Formula & Space group & Case & Theory & Remark & Transition level above valence band (0/-1) [eV] \\
\hline
monoclinic PtN$_2$S$_2$ & C2/m & substitutional silicon on the nitrogen site (Si$_{\mathrm{N}}$) & ML-DFT-HSE06 & further charges may be stable & 2.24 \\
tetragonal ordered Mg$_{0.5}$Zn$_{0.5}$Te & I$\bar{4}$2d & substitutional lithium on the magnesium site (Li$_{\mathrm{Mg}}$) & ML-r2SCAN+rVV10 with HSE06 band edges & further charges may be stable & 0.28 \\
double perovskite Ba$_2$TmNbO$_6$ & - & substitutional fluorine on the oxygen site (F$_{\mathrm{O}}$) & ML-r2SCAN with HSE06 band edges & further charges may be stable; 4f levels left out & 4.44 \\
monoclinic SrLaMgTaO$_6$ & Pc & substitutional tungsten on the tantalum site (W$_{\mathrm{Ta}}$) & ML-r2SCAN with HSE06 band edges & further charges may be stable & 4.52 \\
orthorhombic ordered Mg$_{0.5}$Zn$_{0.5}$Se & Pmn2$_1$ & substitutional lithium on the magnesium site (Li$_{\mathrm{Mg}}$) & ML-DFT-HSE06 & further charges may be stable & 0.39 \\
orthorhombic KYP$_2$Se$_6$ & P2$_1$2$_1$2$_1$ & substitutional aluminum on the yttrium site (Al$_{\mathrm{Y}}$) & ML-DFT-HSE06 & further charges may be stable & 2.31 \\
Zn4Se3S & P-43m & N on Se's site & ML-r2SCAN with HSE06 band edges & further charges may be stable & 0.11 \\
orthorhombic OsV$_2$S$_6$ & Cmm2 & substitutional fluorine on the sulfur site (F$_{\mathrm{S}}$) & ML-r2SCAN+rVV10 with HSE06 band edges & further charges may be stable & 1.09 \\
rhombohedral MgHfO$_3$ & R$\bar{3}$ & oxygen vacancy defect (Vac$_{\mathrm{O}}$) & ML-DFT-HSE06 & further charges may be stable & 6.09 \\
monoclinic BaSrC$_3$ & C2/m & substitutional sodium on the barium site (Na$_{\mathrm{Ba}}$) & ML-DFT-HSE06 & further charges may be stable & 0.14 \\
tetragonal Ba$_4$In$_2$Hg$_2$Te$_2$S$_7$ & P4/mbm & substitutional thulium on the barium site (Tm$_{\mathrm{Ba}}$) & ML-r2SCAN+rVV10 with HSE06 band edges & further charges may be stable; 4f levels left out & 1.99 \\
LaNb3O9 & P21/m & F on O's site & ML-r2SCAN with HSE06 band edges & further charges may be stable & 3.92 \\
Ag2BeGeSe4 & I-4 & Co on Ge's site & ML-DFT-HSE06 & further charges may be stable & 0.28 \\
Mg2V2O7 & P-1 & Mo on V's site & ML-DFT-HSE06 & further charges may be stable & 4.11 \\
tetragonal Na$_6$Sn$_3$Au$_2$F$_{18}$ & P$\bar{4}$ & substitutional oxygen on the fluorine site (O$_{\mathrm{F}}$) & ML-DFT-HSE06 & further charges may be stable & 1.38 \\
AgY2LiSe4 & No. 10 & Tb-for-Ag substitution & ML-r2SCAN with HSE06 band edges & further charges may be stable; 4f levels left out & 2.19 \\